Machine-learning estimates for known or invented materials.

CuH32C29N7O5 (P2/c, no. 13) by ML-r²SCAN + SOC → linear spin-splitting coefficient of the conduction band 0.000 eV Å
Tb4Cu3P2RhSe6 (P-62m, no. 189) by ML-r2SCAN → ρλ 44 ×10⁻¹⁶ Ω m²
amorphous In52Sn30Zr18 oxide by ML-r²SCAN+rVV10 (remark: a learned potential made the glass) → average bond length 2.13 angstrom
cubic NbC(100) on a tetragonal Nb5Se4(110) substrate by ML-r²SCAN+rVV10 → CPD -0.1 eV